Surrogate-model predictions

When Ti2C(111) (Fd-3m)/AlTi4N3(0001) (P63/mmc) is calculated with estimated r²SCAN+rVV10, the work of separation is 5.8 J m⁻².
When RuAl(111) (Pm-3m)/BN(0001) (P63/mmc) is calculated with estimated r²SCAN+rVV10 (remark: this method failed a lab check: work of separation), the work of separation is 0.9 J m⁻².
When Imm2 Cu2SnTe3(101) on Fm-3m Ag(111) is calculated with estimated r²SCAN+rVV10, the work of separation is 1.1 J m⁻².
When CsF(100) (Fm-3m)/BaCu2O2(001) (I41/amd) is calculated with estimated r²SCAN+rVV10, the work of separation is 0.8 J m⁻².
We ran estimated r²SCAN+rVV10 on CoGa(110) (Pm-3m)/WC(11-20) (P-6m2) and found that its work of separation is 3.9 J m⁻².
When ErMg(100) (Pm-3m)/AgAlTe2(110) (I-42d) is calculated with estimated r²SCAN+rVV10 (remark: this method failed a lab check: work of separation), the work of separation is 2.1 J m⁻².
We ran estimated r²SCAN+rVV10 on Ca3BiN(110) (Pm-3m)/SiO2(100) (P41212) and found that its work of separation is 3.5 J m⁻².
We ran estimated r²SCAN+rVV10 on Fm-3m YH2(110) on C2/m Nb6C5(110) and found that its work of separation is 2.4 J m⁻².
When PtSn2(111) (Fm-3m)/Ca4As2O(101) (I4/mmm) is calculated with estimated r²SCAN+rVV10 (remark: this method failed a lab check: work of separation), the work of separation is 1.1 J m⁻².
We ran estimated r²SCAN+rVV10 on ScF3(100) (Pm-3m)/KNbO3(010) (Amm2) and found that its work of separation is 1.5 J m⁻².
We ran estimated r²SCAN+rVV10 on ErAs(100) (Fm-3m)/CsCl(100) (Pm-3m) (remark: this method failed a lab check: work of separation) and found that its work of separation is 0.5 J m⁻².
We ran estimated r²SCAN+rVV10 on PbZrO3(001) (Pbam)/Ba2CaWO6(001) (I4/m) and found that its work of separation is 2.7 J m⁻².